Estimates, from a fitted model

For each compound: ML-estimated stiffness coefficient C12 [GPa]; ML-estimated fusion temperature [kelvins]; ML-estimated bulk modulus [gigapascals]; ML-estimated highest zone-centre phonon frequency [cm⁻¹]; ML-estimated enthalpy of formation ΔH_f [eV/atom]
Ta0.77W0.23: 170 3100 217 182 -0.05
Ca2Cs3Cl7: 11 1000 22.0 257 -2.60
Ho2Te2O7: 50 1600 88 747 -2.47
Fe0.19Ni0.81: 150 1600 184 288 -0.08
O9Pb3W2: 43 1200 45.1 944 -1.82
Na4Ce3Mn6I9Cl16: 14 810 22.0 288 -1.73
PrRb2Ge2: 13 1100 23.9 236 -0.48
Al2NiS4: 46 1500 52 517 -1.13
Ni0.01Ti0.99C0.91: 110 3200 240 599 -0.96
PdFeO2 [R-3m]: 120 1700 182 682 -1.14
ErPtSb: 74 2000 124 164 -1.27
Lu1.6Ho0.4O3 [Ia-3]: 110 2700 155 630 -3.89
F0.7H1.3: 4.1 120 5.8 3120 -1.08
PdC: 160 1400 170 1075 0.23
Fe0.83Ni0.17: 130 1600 145 304 -0.01
Ca0.97Sr0.03F2: 45 1600 82 349 -4.24
Ru(SO4)2: 26 750 28.5 1276 -1.28
Er3P3PbO13: 45 1700 128 1085 -3.10
MnNi2Co9 [P4/mmm]: 150 1600 174 291 -0.05
YbRhCd5: 49 1000 77 189 -0.33
InCu: 68 780 81 211 -0.07
K9Sm3RhF21: 22 1100 36.4 521 -3.35
NaCdH3: 17 530 23.0 1455 -0.07
Hf2Mn: 80 1700 117 238 -0.15